β-dibarium titanate | ML-r²SCAN | frequency of the highest phonon mode 812 cm-1
La3FeAlSe7 in P63 | ML-r²SCAN | frequency of the highest phonon mode 392 cm-1
Ti4Nb2Cu3Ni3O16 in P2/c, no. 13 | ML-r2SCAN+U | frequency of the highest phonon mode 813 cm-1
Li2BeBr4 in Pnma, no. 62 | ML-r²SCAN | frequency of the highest phonon mode 562 cm-1
MgPt3(SeO4)6 in R3, no. 146 | ML-r²SCAN | frequency of the highest phonon mode 964 cm-1
NbSeSBr2 in P-1, no. 2 | ML-r2SCAN+rVV10 | frequency of the highest phonon mode 503 cm-1
Cs6NbFeSi3Te12 in C2/m, no. 12 | ML-r2SCAN+rVV10 | frequency of the highest phonon mode 415 cm-1
Bi2MnTiO6 in P21/c, no. 14 | ML-r2SCAN+U | frequency of the highest phonon mode 677 cm-1
Cu2BiGaTe2Se2 in C2, no. 5 | ML-r2SCAN+rVV10 | frequency of the highest phonon mode 228 cm-1
RbBaGa5O9 in P21/c | ML-r²SCAN | frequency of the highest phonon mode 829 cm-1
Ni3GaCr8S16 in P6, no. 168 | ML-r²SCAN | frequency of the highest phonon mode 405 cm-1
Sr2SiO4 (distrontium silicate) in Fddd, no. 70 | ML-r²SCAN | frequency of the highest phonon mode 968 cm-1
CaMnOSe in Cmc21, no. 36 | ML-r²SCAN | frequency of the highest phonon mode 589 cm-1
Sc2NbTe4Se in C2/m, no. 12 | ML-r2SCAN+rVV10 | frequency of the highest phonon mode 270 cm-1
K2SnF6 (dipotassium hexafluorostannate) in P-3m1, no. 164 | ML-r²SCAN | frequency of the highest phonon mode 607 cm-1
BaRu(NbO4)2 in P-3, no. 147 | ML-r²SCAN | frequency of the highest phonon mode 902 cm-1
K2Zn3Sb4Te3Se7 in P21/m | ML-r²SCAN | frequency of the highest phonon mode 246 cm-1
GeSO4 in P-1 | ML-r2SCAN+rVV10 | frequency of the highest phonon mode 1273 cm-1
NaGdGeO4 in Pnma | ML-r²SCAN | frequency of the highest phonon mode 836 cm-1
LaV3O9 in Cmcm | ML-r²SCAN | frequency of the highest phonon mode 1061 cm-1
K3Ca2UTe6 in C2/m, no. 12 | ML-r2SCAN+rVV10 | frequency of the highest phonon mode 207 cm-1
Mn6Bi2B in P-62m, no. 189 | ML-r²SCAN | frequency of the highest phonon mode 516 cm-1
Al2LaBr8 in Pnnm | ML-r2SCAN+U+rVV10 | frequency of the highest phonon mode 450 cm-1
K2PrFe2BiO6 in P-1, no. 2 | ML-r²SCAN | frequency of the highest phonon mode 656 cm-1